# Neural-network predictions for materials that may not exist (not calculations)

We ran ML-r²SCAN+rVV10 on Sr4BiSbO (Cmcm, orthorhombic) and found that its Young's modulus is 73 GPa.
When NbNiRhCu (Pmmm, orthorhombic) is calculated with ML-r²SCAN, the Young's modulus is 216 GPa.
We ran ML-r²SCAN on Ba6Mg2MnHfS2O18 (Immm) and found that its Young's modulus is 182 GPa.
When Tm6Zr5C11 (R-3m, rhombohedral) is calculated with ML-r²SCAN, the Young's modulus is 262 GPa.
We ran ML-r²SCAN on InN2 (C2/c, monoclinic) and found that its Young's modulus is 103 GPa.
We ran ML-r²SCAN on Y11Ir5O28 (P1, triclinic) and found that its Young's modulus is 174 GPa.
When KAuGeO3 (P2221) is calculated with ML-r²SCAN, the Young's modulus is 43.6 GPa.
We ran ML-r²SCAN+rVV10 on Na2UTe3 (C2/m, monoclinic) and found that its Young's modulus is 41.5 GPa.